Approximate values: calculated results with some random noise added.

Our approximate HSE06 estimate of the valence-band edge of Si0.75Ge0.25 above that of Si for the Si0.75Ge0.25/Si(001) heterointerface (remark: the alloy is an ordered stand-in) is about 0.1 eV.
Applied to the interface between In0.25Ga0.75N and the GaN(0001) substrate, approximate HSE06 gives the valence-band edge of In0.25Ga0.75N above that of GaN as about 0.30 eV.
The entry for the interface between In0.5Al0.5As and the In0.5Ga0.5As(001) substrate records the approximate r2SCAN valence-band edge of In0.5Al0.5As above that of In0.5Ga0.5As as about -0.12 eV.
Entry for the interface between In0.25Ga0.75As and the GaAs(001) substrate: approximate HSE06 valence-band edge of In0.25Ga0.75As above that of GaAs = 0.14 eV.
Property: valence-band edge of In0.5Ga0.5As above that of InP; system: the interface between In0.5Ga0.5As and the InP(001) substrate; approximate HSE06 value: 0.52 eV.
Our approximate r2SCAN estimate of the valence-band edge of Si0.5Ge0.5 above that of Si for the Si0.5Ge0.5/Si(001) heterointerface (remark: the alloy is an ordered stand-in) is about 0.40 eV.
Question: For the interface between InAs and the GaSb(001) substrate, what is the valence-band edge of InAs above that of GaSb in approximate HSE06? Answer: -0.3 eV.
What does approximate r2SCAN give for the valence-band edge of Al0.25Ga0.75N above that of GaN of the interface between Al0.25Ga0.75N and the GaN(0001) substrate? about -0.36 eV.
Approximate HSE06 puts the valence-band edge of Ge above that of Si0.25Ge0.75 for the interface of Ge on Si0.25Ge0.75(001) (remark: the alloy is an ordered stand-in) at 0.0 eV.
In approximate r2SCAN, the valence-band edge of InAs above that of GaSb associated with the interface between InAs and the GaSb(001) substrate is about -0.39 eV.
In the approximate r2SCAN description of the interface of GaAs on Ge(110), the valence-band edge of GaAs above that of Ge is -0.6 eV.
Using approximate r2SCAN, we find that the valence-band edge of In0.5Ga0.5P above that of GaAs for the interface between In0.5Ga0.5P and the GaAs(001) substrate is about -0.02 eV.
System: the interface of Si0.5Ge0.5 on Si(110) (remark: the alloy is an ordered stand-in); functional: approximate HSE06; valence-band edge of Si0.5Ge0.5 above that of Si: about 0.3 eV.
